Neural-network predictions (not simulated directly).

* LaY7O12 [C2/c], Mg on Y's site: ML-hybrid DFT (HSE06) (remark: further charges may be stable) (0/-1) level relative to the valence band maximum 0.89 eV
* Y3GdTe4I4 [Cmm2]: ML-DFT (r2SCAN) formation enthalpy -1.66 eV/atom
* ZnV2O6 [C2/m], F on O's site: ML-hybrid DFT (HSE06) (remark: further charges may be stable) (+1/0) level relative to the valence band maximum 2.04 eV
* 1L-SnS2 contacted by Co(0001): ML-r2SCAN+rVV10 unrelaxed separation energy per unit area 3.56 J m⁻²
* Pd2Li2K2Te3 [I-4m2]: ML-HSE06+D3 predicted bandgap 0.00 eV
* HgMg2Te3 (11-20) surface [P3m1]: ML-DFT (r2SCAN) surface energy σ 0.29 J m⁻²
* La3Ce2N4 [C2/m]: ML-DFT-PBEsol ρ(300 K) 89 uOhm cm
* Mg2SeI2 [R-3m]: ML-r2SCAN+rVV10 average electron effective mass 0.45 m0
* interface of InxGa1−xP (x = 0.375) with AlAs1−xPx (x = 0.75), pseudomorphic on GaAs(001): ML-HSE06+SOC (remark: this method failed a lab check) conduction band offset E_c(AlAs0.25P0.75) − E_c(In0.375Ga0.625P) -0.43 eV
* H23Pb16C22ClO8 [P2_1/c]: ML-r2SCAN+rVV10 effective mass (holes) 0.97 m0
* 1L-HfSe2 contacted by HfTe2: ML-r2SCAN+rVV10 with HSE06 band edges (remark: this method failed a lab check) n-type SBH 0.26 eV
* BiLaO2S (001) surface [P2_1/m]: ML-DFT (r2SCAN) E_vac − E_VBM 5.25 eV
* Au(001)/C40-type TaSi2(0001) interface: ML-r2SCAN+rVV10 (remark: this method failed a lab check) ideal work of separation 2.93 J m⁻²
* SrO(100)/Ge(111) interface: ML-r2SCAN+rVV10 with HSE06 band edges valence band offset E_v(SrO) − E_v(Ge) -2.99 eV
* Li12UN6 [R-3]: ML-DFT (r2SCAN) shear modulus 59 GPa
* Ba9Bi2Te6 [C2/c], neutral Te vacancy, Te-rich: ML-r2SCAN+rVV10 energy of formation 4.47 eV
* 1L-MoS2 contacted by Ti(10-11): ML-r2SCAN+rVV10 unrelaxed separation energy per unit area 3.86 J m⁻²
* Cd(0001)/Si-terminated X1 oxyorthosilicate-type La2SiO5(010) interface: ML-r2SCAN+rVV10 (remark: this method failed a lab check) ideal work of separation 0.53 J m⁻²
* HfErEuB6 [P6/mmm]: ML-DFT (r2SCAN) ρ(300 K) 17.3 uOhm cm
* amorphous Si74Sr17Ta9 oxide: ML-DFT (r2SCAN) (remark: a learned potential made the glass) predicted E_gap (incl. tail states) 4.09 eV
* interface of AlxGa1−xSb (x = 0.9375) with In0.6875Al0.3125As0.125P0.875, pseudomorphic on GaSb(110): ML-HSE06+SOC (remark: this method failed a lab check) valence band offset E_v(Al0.9375Ga0.0625Sb) − E_v(In0.6875Al0.3125As0.125P0.875) 0.53 eV
* IrCu2O4 [C2/m]: ML-DFT (r2SCAN) predicted bandgap 0.00 eV
* glassy BTe (atomic ratio B:Te = 13:87): ML-r2SCAN+rVV10 (remark: a learned potential made the glass) mass density 5.39 g cm⁻³
* BiLaFrH [P4/nmm]: ML-DFT (r2SCAN) average electron effective mass 0.43 m0
* PdCoO2(01-12)/TaB(001) stack, coincidence cell 4: ML-r2SCAN+rVV10 (remark: this method failed a lab check) ideal work of separation 3.29 J m⁻²
* glassy Ti–Al–O (23.6 at.% Ti, 11.6 at.% Al and 64.7 at.% O): ML-r2SCAN+rVV10 (remark: a learned potential made the glass) formation energy per atom -3.27 eV/atom
* amorphous Si49Se46S5: ML-r2SCAN+rVV10 (remark: a learned potential made the glass) mass density 3.10 g cm⁻³
* Na2PdCl6 [R-3], (11-20) surface: an ML model of the study of adsorption in HSE06 (starting from r2SCAN+rVV10's structures) energy of adsorption of CO from the Heyd–Scuseria–Ernzerhof (HSE06) functional -0.27 eV
* GdTlS2 [P-1]: ML-r2SCAN+rVV10 (remark: without LO-TO splitting) highest optical phonon frequency at Γ 277 cm^-1
* In2LaAsO6 [R3]: ML-hybrid DFT (HSE06) predicted bandgap 3.27 eV
* AlSeF [P-31m]: ML-r2SCAN+rVV10 bulk elastic modulus 33.0 GPa
* Nb(110)/fluorite-type PbF2(110) interface: ML-r2SCAN+rVV10 with HSE06 band edges n-type SBH 2.15 eV